Estimates, from a fitted model

# ML-estimated band gap [eV]; ML-estimated energy of formation [eV/at.]; ML-estimated thermal conductivity [W/(cm K)]; ML-estimated electronic dielectric constant; ML-estimated highest phonon frequency ω_max [wavenumbers]
LaS₆Sm₃ 2.22 -2.38 0.014 6.9 327
Lu4SnS7 2.04 -1.90 0.014 6.7 332
Au₂FeGe₂Se₆ 1.25 -0.26 0.010 9.9 294
BaNb3V3Ir4O24 1.25 -2.09 0.029 5.4 937
Sr₂Ni₀.₈Cu₀.₂MoO₆ 1.95 -2.50 0.025 4.86 831
BO₆SbZn₂ 3.91 -1.99 0.043 3.43 1163
Ca₁.₅Be₁.₅N₂ 2.88 -1.15 0.068 4.55 1126
CaH9Re 3.81 -0.20 0.025 3.85 2088
Ba₃Bi₂Te₆ 0.59 -1.14 0.0068 13.8 132
Rb6MgMo7Cu3O22 1.47 -1.99 0.015 3.81 928
Si₀.₉₅Ge₀.₀₅C 2.82 -0.34 1.5 6.6 886
K4HgSb0.1As1.9 1.23 -0.52 0.011 5.2 263
LiAl₀.₇₅Ga₀.₂₅Se₂ 3.69 -1.22 0.032 4.67 414
BaBi₀.₈Al₀.₂BS₄ 2.23 -1.11 0.0070 5.8 879
Sb₂N₀.₇₅O₄.₂₅ 3.11 -1.28 0.026 4.24 1139
Bi₁₆Br₅NdO₂₃ 2.53 -1.41 0.009 5.7 577